Be2GeSiF4 in I-4 by ML-r2SCAN → largest piezoelectric shear constant d 13.5 pC/N
Ba2MnS2F2 in P-4m2 by ML-r2SCAN and HSE06 → largest piezoelectric shear constant d 2.79 pC/N
CaSnSi3O9 in P-6c2 by ML-r2SCAN → largest piezoelectric shear constant d 1.72 pC/N
BeInAlS4 in I-4 by ML-r2SCAN → largest piezoelectric shear constant d 6.6 pC/N
Na2CuSb in F-43m by ML-r2SCAN → largest piezoelectric shear constant d 10.0 pC/N
Ag2InAlSe4 in I-4 by ML-r2SCAN → largest piezoelectric shear constant d 19.6 pC/N
CdAl4N4Se in R3m by ML-r2SCAN → largest piezoelectric shear constant d 5.1 pC/N
CoAl2Se4 in P-42m by ML-r2SCAN+rVV10 and r2SCAN → largest piezoelectric shear constant d 2.69 pC/N
BeZn7Se3S5 in R3m by ML-r2SCAN+rVV10 and r2SCAN → largest piezoelectric shear constant d 1.16 pC/N
half-Heusler LiAlSi by ML-r2SCAN → largest piezoelectric shear constant d 6.5 pC/N
Ag2SrGeTeS3 in Cm by ML-r2SCAN+rVV10 and r2SCAN → largest piezoelectric shear constant d 32.1 pC/N
KSnP in P6_3mc by ML-r2SCAN+rVV10 and r2SCAN → largest piezoelectric shear constant d 6.4 pC/N
YMgZnAlSe5 in P1 by ML-r2SCAN and HSE06 → largest piezoelectric shear constant d 9.0 pC/N
CaSnGe3O9 in P-6c2 by ML-r2SCAN → largest piezoelectric shear constant d 1.16 pC/N
Al2Te2Se in Cc by ML-r2SCAN+rVV10 and r2SCAN → largest piezoelectric shear constant d 7.2 pC/N
Sr3Lu4O9 in R3 by ML-r2SCAN → largest piezoelectric shear constant d 5.5 pC/N
Sr4Al6O12Te sodalite by ML-r2SCAN → largest piezoelectric shear constant d 9.2 pC/N
Cu2ZnGeSe2S2 in Fmm2 by ML-r2SCAN → largest piezoelectric shear constant d 1.49 pC/N
KLa8Mg8Ag7P16 in F-43m by ML-r2SCAN → largest piezoelectric shear constant d 5.6 pC/N
Ti9Bi12Pt4Au8 in I-42m by ML-r2SCAN → largest piezoelectric shear constant d 9.3 pC/N
P2TeSe6 in R3 by ML-r2SCAN+rVV10 and r2SCAN → largest piezoelectric shear constant d 59 pC/N
BaMg6Be3Zn2Se12 in P-43m by ML-r2SCAN → largest piezoelectric shear constant d 6.5 pC/N
beryllium silicon nitride in Pna2_1 by ML-r2SCAN → largest piezoelectric shear constant d 0.84 pC/N
SrCaHgAsP in Cmc21 by ML-r2SCAN → largest piezoelectric shear constant d 25.0 pC/N
Sr6Ca4Pu5O25 in I4mm by ML-r2SCAN → largest piezoelectric shear constant d 5.5 pC/N
Ag2CoSiO4 in Pc by ML-r2SCAN+U and HSE06 → largest piezoelectric shear constant d 25.4 pC/N
MnRa(AsO4)2 in Pmn2_1 by ML-r2SCAN+U and HSE06 → largest piezoelectric shear constant d 10.8 pC/N
MoP2O7 in P21 by ML-r2SCAN+U → largest piezoelectric shear constant d 6.2 pC/N
AgZn2InSe4 in I-42m by ML-r2SCAN+rVV10 and r2SCAN → largest piezoelectric shear constant d 3.9 pC/N
RbCrOsO6 in P312 by ML-r2SCAN and HSE06 → largest piezoelectric shear constant d 7.1 pC/N
Ba2NiSi2O7 in P-42_1m by ML-r2SCAN and HSE06 → largest piezoelectric shear constant d 3.12 pC/N
LiInSi in F-43m by ML-r2SCAN → largest piezoelectric shear constant d 1.48 pC/N